A fitted model's guesses

Q: What does ML-r²SCAN with HSE06 band edges give for a Ni(Ga) center in Ga4AsP3 in P-43m, cubic (remark: further charges may be stable)?
A: The (0/-) CTL above the VBM is 0.5 eV.

Task: estimate the ML-r²SCAN+rVV10 with HSE06 band edges result for a S(As) center in AsPS4 in P-1, triclinic (remark: further charges may be stable).
Answer: (0/-) CTL above the VBM 1.3 eV

Task: estimate the ML-HSE06 result for a C(Bi) center in AgBiNpS4 in Imma, orthorhombic (remark: further charges may be stable).
Answer: (0/-) CTL above the VBM 0.7 eV

Q: What does ML-HSE06 give for an As(Se) center in Cu2CdGeTe2Se2 in C2, monoclinic (remark: further charges may be stable)?
A: The (0/-) CTL above the VBM is 0.1 eV.

Task: estimate the ML-DD-RSH-CAM result for Ni on Mg's site in Y2MgSe4 in Fd-3m (remark: further charges may be stable).
Answer: (0/-) CTL above the VBM 2.2 eV

Q: What does ML-r²SCAN with HSE06 band edges give for a C(O) center in GaAl3O6 in R-3, rhombohedral (remark: further charges may be stable)?
A: The (0/-) CTL above the VBM is 3.5 eV.

Task: estimate the ML-r²SCAN with HSE06 band edges result for a V(Mg) center in Ca2Mg2GeSi in P4mm, tetragonal (remark: further charges may be stable).
Answer: (0/-) CTL above the VBM 0.0 eV

Q: What does ML-HSE06 give for a vanadium-on-Eu antisite defect in EuVO4 (europium orthovanadate) in I4_1/a, tetragonal (remark: further charges may be stable)?
A: The (0/-) CTL above the VBM is 2.7 eV.